Properties predicted by machine learning for real and hypothetical materials (not calculations)

With ML-r2SCAN, we obtain for ScVTeO6 [P42nm] an electron m* (∥ c) of 10 m_e. With ML-r²SCAN+rVV10, we obtain for Rb5OBrF2 [Immm] an electron m* (∥ c) of 0.5 m_e. Calculations on monoclinic Fe2PtO5 [C2/c, no. 15] with ML-r²SCAN+U yield an electron m* (∥ c) of 1.9 m_e. Calculations on orthorhombic K7Ba7Mn8PoO24 [Cmm2, no. 35] with ML-r²SCAN+U yield an electron m* (∥ c) of 3 m_e. Calculations on orthorhombic AgVO2(HfO3) [Pbcm, no. 57] with ML-r2SCAN yield an electron m* (∥ c) of 2.3 m_e. Calculations on rhombohedral MgBaFe4O8 [R3m, no. 160] with ML-r²SCAN+U yield an electron m* (∥ c) of 8 m_e. Calculations on monoclinic Ca5LaYO8 [C2/m, no. 12] with ML-r²SCAN+U yield an electron m* (∥ c) of 0.8 m_e. Calculations on trigonal BaTiV2O8 [P-3, no. 147] with ML-r2SCAN yield an electron m* (∥ c) of 5 m_e. Calculations on tetragonal Rb3MnH5 [I4/mcm, no. 140] with ML-r²SCAN+U+rVV10 yield an electron m* (∥ c) of 2.8 m_e. Calculations on rhombohedral RaPo(ScO3)2 [R-3, no. 148] with ML-r2SCAN yield an electron m* (∥ c) of 3 m_e. Calculations on hexagonal Cs3Sr3Sb2As [P-62m, no. 189] with ML-r²SCAN+rVV10 yield an electron m* (∥ c) of 0.25 m_e. With ML-r2SCAN, we obtain for orthorhombic CP4O12 [Pbcn, no. 60] an electron m* (∥ c) of 1.8 m_e. Calculations on tetragonal Rb4NaLiFe2H12 [P4mm, no. 99] with ML-r2SCAN yield an electron m* (∥ c) of 3 m_e. With ML-r2SCAN, we obtain for monoclinic KSeOF3 [Cc, no. 9] an electron m* (∥ c) of 2.4 m_e. With ML-r2SCAN, we obtain for monoclinic ZrAs4O12 [C2/c, no. 15] an electron m* (∥ c) of 0.6 m_e. With ML-r2SCAN, we obtain for orthorhombic La2ZnSnS5 [Cmc21, no. 36] an electron m* (∥ c) of 1.0 m_e.